Task: estimate the ML-r²SCAN result for Ge5Sb3O (P63/mcm).
Answer: predicted band gap 0.00 eV

Q: What does ML-r2SCAN with hybrid band edges give for 4H-SiC covered by amorphous MgO$_{1.22}$Br$_{0.52}$ (remark: a learned potential made the glass; this method failed a lab check)?
A: The electron barrier is 0.13 eV.

Q: What does ML-r²SCAN give for GaZr$_4$Ge$_7$ (#25)?
A: The plasma frequency is 2.92 eV.

Q: What does ML-r2SCAN on a learned potential's paths give for S migration by the vacancy mechanism in BiZn2S4 (P4/nnc) (charge: -2, path: the easiest)?
A: The migration barrier is 0.83 eV.